Machine-learning estimates for known or invented materials.

TiNi2Mo3P3Pb3O24 (space group P1); ML-r2SCAN+U; electron effective mass 11 m0
CsRbCdCl4 (space group I4mm); ML-r2SCAN+rVV10; electron effective mass 0.5 m0
Mg4P6N12Te (space group P1); ML-r²SCAN; electron effective mass 0.6 m0
SrMgMnBr6 (space group P-31c); ML-r2SCAN+U+rVV10; electron effective mass 4 m0
Ba3SrTa2O9 (space group P-3m1); ML-r²SCAN; electron effective mass 0.9 m0
K3AuI2 (space group Immm); ML-r2SCAN+rVV10; electron effective mass 0.8 m0
C12H12ZnO6 (space group P21/c); ML-r2SCAN+rVV10; electron effective mass 6 m0
Fe5Bi6Te9Br5O35 (space group Cmcm); ML-r2SCAN+U; electron effective mass 9 m0